| compound | space group | system | method | remark | result |
|---|---|---|---|---|---|
| Ge1 O1 S1 | C2 | (001) surface plane | ML-r2SCAN meta-GGA | - | VBM depth below vacuum 6.96 eV |
| Ti3Ga contact on InAlAs2(001) | - | - | ML-r2SCAN meta-GGA | - | interfacial energy γ 0.10 J/m² |
| Au6 Ba1 Ni15 P8 Y3 | P1 | - | ML-r2SCAN meta-GGA | - | plasma frequency ω_p 2.34 eV |
| VIr contact on InAs(110) | - | - | ML-r2SCAN meta-GGA | - | interfacial energy γ 1.19 J/m² |
| Li3Cr2(AsO4)3 | Ia-3d | - | ML-r²SCAN+U | - | electron effective mass m* 2.13 m0 |
| Mn5S6 | C2/m | - | ML-r2SCAN meta-GGA | - | bulk modulus 65 GPa |
| C1 Co1 Mn1 O6 Sn1 | P2 | - | ML-r2SCAN meta-GGA | - | shear modulus of elasticity 63 GPa |
| NaLiZrBr6 | P-31c | - | ML-HSE06 hybrid DFT | - | estimated energy band gap 3.86 eV |
| ML HfSe2 in contact with PtTe2 | - | - | ML-r²SCAN+rVV10 | - | work of separation without relaxation 0.26 J/m² |
| Er(HSO4)3-II | - | - | ML-r2SCAN meta-GGA | - | ΔE_f -1.72 eV/atom |
| CaGd3Tb4N8 | R-3m | (01-12) surface | ML-r2SCAN meta-GGA | - | γ_surf 1.05 J/m² |
| Be1 Br5 Co3 Te3 | P21 | - | ML-HSE06 hybrid DFT | - | estimated energy band gap 1.55 eV |
| amorphous Al9Ga11Se47Ge33 | - | - | ML-r²SCAN+D3 | a learned potential made the glass | estimated band gap (tail states excluded) 1.68 eV |
| Sc8CrS4 | I4/m | - | ML-r2SCAN meta-GGA | - | unscreened plasma frequency ω_p from the r²SCAN functional 1.73 eV |
| CaSnO3/La0.5Y0.5ScO3 on LaAlO3(001) | - | - | an ML model of a dielectric-dependent hybrid with spin–orbit coupling | this method failed a lab check | hole barrier from CaSnO3 into La0.5Y0.5ScO3 -0.95 eV |
| Sr3In4O9 | R32 | - | ML-r²SCAN, without spin-orbit coupling, averaged at 300 K, over all directions | - | direction-averaged hole mass 3.6 m0 |
| amorphous Al2O3/BePb interface | - | - | ML-r2SCAN meta-GGA | a learned potential made the glass | ideal work of separation with unrelaxed surfaces 1.09 J/m² |
| ZrTaAl intermetallic | Imma | - | ML-DFT (PBEsol) | - | shear modulus of elasticity 73 GPa |
| amorphous N62B32W6 | - | - | ML-r2SCAN meta-GGA | a learned potential made the glass | per-atom formation energy -0.87 eV/atom |
| a-Te0.47Al0.35Y0.18OxNy (N/(N+O) = 0.2) | - | - | ML-HSE06 hybrid DFT | a learned potential made the glass | estimated electronic gap counting tail states 3.25 eV |
| Hf | P63/mmc | dilute Te solute | ML-r2SCAN meta-GGA | - | dissolution energy from the elemental solute -0.29 eV |
| lithium praseodymium oxide LiPrO2 | P21/c | S-for-Li substitution, under the most favorable growth conditions for the defect | ML-r²SCAN with HSE06 band edges | further charges may be stable | formation energy ΔE_f with the Fermi level at the center of the bandgap 2.26 eV |
| PSOF7 | P1 | - | ML-rev-vdW-DF2 | - | ΔE_f -2.18 eV/atom |
| calcium manganese tin germanide CaMn6Sn4Ge2 | P6/mmm | - | ML-r2SCAN meta-GGA | - | plasma frequency ω_p 3.57 eV |